{"formula": "BaS3", "sg": "P21212", "xc": "ML-r2SCAN+rVV10", "remark": "without LO-TO splitting", "highest phonon wavenumber at q = 0 (without LO–TO splitting) [cm-1]": 466}
{"formula": "La2YbThRe3O17", "sg": "No. 59", "xc": "ML-r2SCAN+U", "remark": "without LO-TO splitting", "highest phonon wavenumber at q = 0 (without LO–TO splitting) [cm-1]": 963}
{"formula": "MgFe3(PO4)3", "sg": "No. 1", "xc": "ML-r2SCAN+U", "remark": "without LO-TO splitting", "highest phonon wavenumber at q = 0 (without LO–TO splitting) [cm-1]": 1152}
{"formula": "Rb2Mg6PaTe3O6", "sg": "No. 146", "xc": "ML-r²SCAN", "remark": "without LO-TO splitting", "highest phonon wavenumber at q = 0 (without LO–TO splitting) [cm-1]": 607}
{"formula": "LiAuP2", "sg": "No. 9", "xc": "ML-r²SCAN", "remark": "without LO-TO splitting", "highest phonon wavenumber at q = 0 (without LO–TO splitting) [cm-1]": 475}
{"formula": "GeTiO4", "sg": "P-4m2", "xc": "ML-r²SCAN", "remark": "without LO-TO splitting", "highest phonon wavenumber at q = 0 (without LO–TO splitting) [cm-1]": 819}
{"formula": "Be2Al2S5", "sg": "No. 186", "xc": "ML-r2SCAN+rVV10", "remark": "without LO-TO splitting", "highest phonon wavenumber at q = 0 (without LO–TO splitting) [cm-1]": 696}
{"formula": "Ag2GaAlO4", "sg": "No. 10", "xc": "ML-r2SCANh", "remark": "without LO-TO splitting", "highest phonon wavenumber at q = 0 (without LO–TO splitting) [cm-1]": 739}
{"formula": "Fe2VO4F", "sg": "No. 141", "xc": "ML-r2SCAN+U", "remark": "without LO-TO splitting", "highest phonon wavenumber at q = 0 (without LO–TO splitting) [cm-1]": 803}
{"formula": "Li12Ti2Bi2O15", "sg": "P21", "xc": "ML-r²SCAN", "remark": "without LO-TO splitting", "highest phonon wavenumber at q = 0 (without LO–TO splitting) [cm-1]": 743}
{"formula": "Li11TiP5", "sg": "No. 8", "xc": "ML-r²SCAN", "remark": "without LO-TO splitting", "highest phonon wavenumber at q = 0 (without LO–TO splitting) [cm-1]": 511}
{"formula": "NdAgBi", "sg": "No. 216", "xc": "ML-r2SCAN+rVV10", "remark": "without LO-TO splitting", "highest phonon wavenumber at q = 0 (without LO–TO splitting) [cm-1]": 117}
{"formula": "Ac2(SiN2)S2", "sg": "No. 12", "xc": "ML-r²SCAN", "remark": "without LO-TO splitting", "highest phonon wavenumber at q = 0 (without LO–TO splitting) [cm-1]": 881}
{"formula": "SrHAt", "sg": "P4/nmm", "xc": "ML-r²SCAN", "remark": "without LO-TO splitting", "highest phonon wavenumber at q = 0 (without LO–TO splitting) [cm-1]": 911}
{"formula": "Sr3Cd3Si4O14", "sg": "P1", "xc": "ML-r²SCAN", "remark": "without LO-TO splitting", "highest phonon wavenumber at q = 0 (without LO–TO splitting) [cm-1]": 1019}
{"formula": "Ho2Zn(SO4)2(TeO3)2", "sg": "No. 2", "xc": "ML-r²SCAN", "remark": "without LO-TO splitting", "highest phonon wavenumber at q = 0 (without LO–TO splitting) [cm-1]": 1174}